manganous sulfide in F-43m, vacancy-mediated S self-diffusion, ion charge: -2, path: the easiest by ML-r2SCAN on a learned potential's paths → diffusion energy barrier 1.35 eV
Cu<sub>2</sub>RuO<sub>6</sub> in Pbcn, O interstitial migration, path: the easiest by ML-r2SCAN on a learned potential's paths → diffusion energy barrier 0.76 eV
AgBSe<sub>2</sub> in I-42d, Ag interstitial migration, ion charge: 1, path: the easiest by ML-r2SCAN on a learned potential's paths → diffusion energy barrier 0.01 eV
zincblende magnesium telluride, vacancy-mediated Te self-diffusion, path: the easiest by ML-r2SCAN+rVV10 on a learned potential's paths → diffusion energy barrier 1.33 eV
Mg<sub>3</sub>Ta<sub>6</sub>O<sub>11</sub> in P-3m1, vacancy-mediated Mg self-diffusion, ion charge: 2, path: the easiest by ML-HSE06 on a learned potential's paths → diffusion energy barrier 1.27 eV
TeS2 in R3m, S migration by the interstitial mechanism, path: the easiest by ML-HSE06 on a learned potential's paths → diffusion energy barrier 0.52 eV
KScSi2O6 in C2/c, K migration by the interstitial mechanism, charge: 2, path: the easiest by ML-r2SCAN+rVV10 on a learned potential's paths → diffusion energy barrier 0.69 eV
MnPt<sub>2</sub> in Pnma, vacancy-mediated Pt self-diffusion, path: the easiest by ML-r2SCAN on a learned potential's paths → diffusion energy barrier 1.43 eV
ordered MgSe<sub>0.2</sub>S<sub>0.8</sub> in R3m, vacancy-mediated S self-diffusion, ion charge: -2, path: the easiest by ML-HSE06 on a learned potential's paths → diffusion energy barrier 1.44 eV
calcium molybdenum oxide in F-43m, vacancy-mediated Mo self-diffusion, ion charge: 2, path: the easiest by ML-r2SCAN on a learned potential's paths → diffusion energy barrier 1.55 eV
Fe6Ge2N in P4/mmm, N migration by the vacancy mechanism, path: the easiest by ML-r2SCAN on a learned potential's paths → diffusion energy barrier 2.20 eV
CrO3 in Amm2, O migration by the interstitial mechanism, charge: 2, path: the easiest by ML-HSE06 on a learned potential's paths → diffusion energy barrier 0.90 eV
gallium sesquioxide in Ia-3, vacancy-mediated Ga self-diffusion, ion charge: 3, path: the easiest by ML-HSE06 on a learned potential's paths → diffusion energy barrier 1.44 eV
Ba<sub>5</sub>CaO<sub>6</sub> in C2/m, vacancy-mediated Ba self-diffusion, ion charge: 2, path: the easiest by ML-HSE06 on a learned potential's paths → diffusion energy barrier 1.18 eV
ordered Mg<sub>0.25</sub>Zn<sub>0.75</sub>S in P-43m, Mg interstitial migration, ion charge: 2, path: the easiest by ML-HSE06 on a learned potential's paths → diffusion energy barrier 0.92 eV
Ba<sub>3</sub>La<sub>2</sub>O<sub>6</sub> in P-3m1, vacancy-mediated Ba self-diffusion, ion charge: 3, path: the easiest by ML-HSE06 on a learned potential's paths → diffusion energy barrier 1.02 eV
BaPdAu in P-6m2, vacancy-mediated Ba self-diffusion, path: the easiest by ML-r2SCAN+rVV10 on a learned potential's paths → diffusion energy barrier 1.38 eV
Sr<sub>2</sub>FeTaO<sub>6</sub> in P2<sub>1</sub>/c, vacancy-mediated O self-diffusion, ion charge: -2, path: the easiest by ML-r2SCAN+U on a learned potential's paths → diffusion energy barrier 0.82 eV
ordered InSb<sub>0.875</sub>P<sub>0.125</sub> in F-43m, vacancy-mediated In self-diffusion, ion charge: 3, path: the easiest by ML-r2SCAN+rVV10 on a learned potential's paths → diffusion energy barrier 1.47 eV
Ba<sub>3</sub>Er<sub>2</sub>O<sub>5</sub>S in P4/mmm, vacancy-mediated O self-diffusion, ion charge: -2, path: the easiest by ML-HSE06 on a learned potential's paths → diffusion energy barrier 0.50 eV
ZrTe<sub>2</sub>S<sub>6</sub> in C2/m, S interstitial migration, path: the easiest by ML-HSE06 on a learned potential's paths → diffusion energy barrier 0.63 eV
Mo<sub>3</sub>Ir in Pm-3m, vacancy-mediated Mo self-diffusion, path: the easiest by ML-r2SCAN on a learned potential's paths → diffusion energy barrier 1.34 eV
La<sub>2</sub>SnN in Cccm, vacancy-mediated N self-diffusion, path: the easiest by ML-r2SCAN on a learned potential's paths → diffusion energy barrier 1.51 eV
Cs2S3 in Cmc21, Cs migration by the vacancy mechanism, charge: 1, path: the easiest by ML-HSE06 on a learned potential's paths → diffusion energy barrier 0.28 eV
FeIn<sub>2</sub>Se<sub>3</sub>S in R-3m, vacancy-mediated Se self-diffusion, ion charge: 1, path: the easiest by ML-r2SCAN+rVV10 on a learned potential's paths → diffusion energy barrier 0.95 eV
cadmium monoxide in P4/nmm, vacancy-mediated O self-diffusion, ion charge: -2, path: the easiest by ML-r2SCAN+rVV10 on a learned potential's paths → diffusion energy barrier 0.93 eV
Na<sub>2</sub>CdGeS<sub>4</sub> in I-4, vacancy-mediated Cd self-diffusion, ion charge: 2, path: the easiest by ML-HSE06 on a learned potential's paths → diffusion energy barrier 0.68 eV
ZrSn4 in Ccce, Sn migration by the vacancy mechanism, path: the easiest by ML-r2SCAN on a learned potential's paths → diffusion energy barrier 0.33 eV
CoMg<sub>7</sub> in P-6m2, vacancy-mediated Mg self-diffusion, path: the easiest by ML-r2SCAN on a learned potential's paths → diffusion energy barrier 0.33 eV
BeAs2 in C2/c, Be migration by the interstitial mechanism, charge: 2, path: the easiest by ML-r2SCAN on a learned potential's paths → diffusion energy barrier 0.47 eV
CaNb<sub>7</sub>O<sub>9</sub> in P4/mmm, vacancy-mediated O self-diffusion, path: the easiest by ML-r2SCAN on a learned potential's paths → diffusion energy barrier 1.96 eV
BaRaIr<sub>2</sub>O<sub>8</sub> in C2/c, vacancy-mediated Ba self-diffusion, ion charge: 2, path: the easiest by ML-HSE06 on a learned potential's paths → diffusion energy barrier 1.32 eV